Li2ZnF4 (P4_122, #91) was studied in ML-r²SCAN + spin-orbit coupling, where its conduction-electron spin splitting equals 0.0 meV.
Within ML-r²SCAN, Sr2Pd4Ge3Bi (P-4m2, #115) is found to have an interband part of Im ε(ω) at a photon energy of 5 eV of 6.93.
Within ML-r²SCAN, HfOs2 (I4_1/amd, #141) is found to have a tensile modulus of 297 GPa.
Within ML-r²SCAN, Zr4Co3Os (Pmmm, #47) is found to have a density of states at the Fermi level of 0.499 per eV per atom.
Within ML-r²SCAN+rVV10, Rb8PdI6 (Pm-3m, #221) is found to have an average elastic wave velocity vm of 1.57 km/s.
Within ML-r²SCAN+U shifted to the HSE06 gap, MnGeF6 (R-3) is found to have a no(589 nm) of 1.46.
Within ML-r²SCAN+rVV10, Rh(111) on InTaO4(−111) (wolframite structure) (remark: this method failed a lab check) is found to have a work of adhesion (limited to the metal's work of cohesion) of 1.54 J/m2.
C in an interstitial position (C_i) in zinc silicate-II was studied in ML-r²SCAN, against HSE06's band edges, where its deepest defect transition level, from the nearer of the VBM and CBM equals 2.12 eV.
Within ML-r²SCAN, Mg3B6O11F2 (P2_1, #4) is found to have an electron polaron binding energy Ep of 225 meV.
ordered AlSe0.5S0.5 (R3m, #160) was studied in ML-r²SCAN, where its magnitude of the hydrostatic piezoelectric coefficient dh equals 1.81 pC/N.
Cs3LaBi2Se6 (C2/m, #12) was studied in ML-r²SCAN + spin-orbit coupling, where its band gap Eg including spin-orbit coupling (r2SCAN) equals 1.68 eV.
Within ML-r²SCAN, Y3Co4Ge2Si2 (Immm, #71) is found to have a transport spin polarization Pt of 19 %.